Approximate values from a learned model for real and hypothetical materials (not first-principles results).

According to ML-DFT-r2SCAN, YAs₃N₆ in Fdd2, orthorhombic (temperature: 300) has a lattice contribution to the thermal conductivity at room temperature (directional average, single isotope per element, r2SCAN + BTE) of 4.6 W/m-K.
At the ML-DFT-HSE06 level, Ca₆La₆AuYb₁₇O₆S₃₆ in P1, triclinic shows an E_f of -2.26 eV atom⁻¹.